crystal & symmetry & method & predicted E$_g$ (direct) [eV] \\
\hline
triclinic FrCuCl$_6$ (francium copper chloride) & P-1, No. 2 & ML-r²SCAN+rVV10 & 0.79 \\
tetragonal TiTa$_2$Na$_2$I$_2$Cl$_{10}$ & I4/mmm, No. 139 & ML-r²SCAN+rVV10 & 0.72 \\
YSi3O2 & P-3m1 & ML-r²SCANh & 1.63 \\
hexagonal Bi$_3$ZnSr$_7$SbO$_{18}$ & P6$_3$/mmc, No. 194 & ML-HSE06 hybrid DFT & 2.68 \\
Ca2InTiS5 & Cmc21 & ML-r2SCAN meta-GGA & 0.69 \\
Cs2PaV2O7 & C2/m & ML-HSE06 hybrid DFT & 1.65 \\
monoclinic FrAlCl$_3$ (francium aluminum chloride) & P2$_1$/c, No. 14 & ML-HSE06+D3 & 5.38 \\
tetragonal Pb$_2$CaF$_6$ (lead calcium fluoride) & P4$_2$/mnm, No. 136 & ML-r2SCAN meta-GGA & 4.84 \\